Q: What does ML-DFT (r2SCAN) give for hexagonal Al₆Mg₃Nb₂NiSi₂ [P-6m2]?
A: The plasma energy ħω_p is 3.09 eV.

Q: What does ML-DFT (r2SCAN) give for monoclinic HfMnPtRh [C2]?
A: The plasma energy ħω_p is 3.57 eV.

Q: What does ML-DFT (r2SCAN) give for Ag6InBr12 [R-3]?
A: The plasma energy ħω_p is 1.04 eV.

Q: What does ML-DFT (r2SCAN) give for V4ZnIn [P4/mmm]?
A: The plasma energy ħω_p is 2.57 eV.

Task: estimate the ML-DFT (r2SCAN) result for Fe3NiSi4 [R3].
Answer: plasma energy ħω_p 1.36 eV

Q: What does ML-r2SCAN, from the Fermi surface give for hexagonal C₂IrSc₃ [P-6m2]?
A: The ⟨ħω_p⟩ is 3.21 eV.

Q: What does ML-DFT (r2SCAN) give for tetragonal BaGaPd₆ [P4/mmm]?
A: The plasma energy ħω_p is 3.37 eV.

Task: estimate the ML-DFT (r2SCAN) result for monoclinic Ga₂V₅Zn₂ [C2/m].
Answer: plasma energy ħω_p 2.11 eV

Q: What does ML-DFT (r2SCAN) give for tetragonal B₄Mo₄Si [P-4m2]?
A: The plasma energy ħω_p is 4.52 eV.

Q: What does ML-DFT (r2SCAN) give for La2ScRh4Si3 [Pmc21]?
A: The plasma energy ħω_p is 2.52 eV.

Q: What does ML-DFT (r2SCAN) give for cubic Al₂InNiPt₁₂ [F-43m]?
A: The plasma energy ħω_p is 3.78 eV.

Q: What does ML-DFT (r2SCAN) give for Y3ScP4Ir2W2 [P-3]?
A: The plasma energy ħω_p is 2.53 eV.

Q: What does ML-DFT (r2SCAN) give for monoclinic As₄Hf₂Ni₄Ti [Pm]?
A: The plasma energy ħω_p is 1.01 eV.

Q: What does ML-DFT (r2SCAN) give for tetragonal As₂ErGe₄La [I-4m2]?
A: The plasma energy ħω_p is 4.69 eV.

Q: What does ML-DFT (r2SCAN) give for orthorhombic AuPd₈Si₂ [Immm]?
A: The plasma energy ħω_p is 4.53 eV.

Q: What does ML-DFT (r2SCAN) give for triclinic AgAu₂NiPt₁₂ [P1]?
A: The plasma energy ħω_p is 4.25 eV.